| Crystal | Method | Result |
|---|---|---|
| P-3m1 TiS2(0001) on P4/nmm BiOF(001) | ML-r2SCAN+rVV10 with HSE06 band edges | valence band offset (TiS₂ relative to BiOF) 1.30 eV |
| Pnma Sb2S3(100) on P63/mmc MoSe2(0001) | ML-r2SCAN+rVV10 with HSE06 band edges | valence band offset (Sb₂S₃ relative to MoSe₂) -0.41 eV |
| orthorhombic AlGaN₂(010) [wurtzite (10-10)] grown on rhombohedral LaCuO₂(011̄2) | ML-r2SCAN+rVV10 with HSE06 band edges | valence band offset (AlGaN₂ relative to LaCuO₂) -0.35 eV |
| trigonal Si₃N₄(101̄0) grown on orthorhombic SiB₃(010) | ML-r2SCAN+rVV10 with HSE06 band edges | valence band offset (Si₃N₄ relative to SiB₃) -1.28 eV |
| tetragonal ZnF₂(100) grown on cubic SnTe(100) | ML-r2SCAN+rVV10 with HSE06 band edges | valence band offset (ZnF₂ relative to SnTe) -5.57 eV |
| rhombohedral Sr₃V₂O₈(0001) grown on trigonal AlPO₄(0001), fit 2 | ML-r2SCAN+rVV10 with HSE06 band edges | valence band offset (Sr₃V₂O₈ relative to AlPO₄) 0.42 eV |
| cubic AgSbF₆(110) grown on rhombohedral AgInO₂(011̄2) | ML-r2SCAN+rVV10 with HSE06 band edges | valence band offset (AgSbF₆ relative to AgInO₂) -1.32 eV |
| rhombohedral BaGeF₆(101̄0) grown on tetragonal Bi₂O₂Te(103) | ML-r2SCAN+rVV10 with HSE06 band edges | valence band offset (BaGeF₆ relative to Bi₂O₂Te) -6.12 eV |